Values estimated by a neural network (not first-principles results).

- KRbSe [Pnma], (001) facet: ML-r2SCAN ionization potential 2.98 eV
- ilmenite-type calcium stannate, substitutional Mo impurity at the Sn site (MoSn): ML-r2SCAN with HSE06 band edges (remark: further charges may be stable) transition level above valence band (+1/0) 3.41 eV
- Ca2SmFe4Si4 [Immm], neutral Ca vacancy, Ca-rich: ML-r2SCAN formation energy 2.81 eV
- Sn₂Zn₅Mg₃Se₁₂ [I4̄2m]: ML-r2SCAN bulk modulus 46.4 GPa
- VCdCuO₄ [Cmcm], (010) facet: ML-r2SCAN adsorption energy of CH3 by r2SCAN 0.96 eV
- Ga₆Cd₂S₁₁ [C2]: ML-r2SCAN and r2SCAN+rVV10 static dielectric constant 8.9
- Mn₂ZnF₁₀ [C2]: ML-r2SCAN+U electron effective mass 3.0 m_e
- Os₂Si₃ (osmium sesquisilicide) [Pbcn], substitutional P impurity at the Si site (PSi): ML-r2SCAN with HSE06 band edges (remark: further charges may be stable) transition level above valence band (+1/0) 1.43 eV